orthorhombic Ag20Au3IZn24 [Immm, #71]
functional: ML-r2SCAN
plasma energy ħω_p: 5.84 eV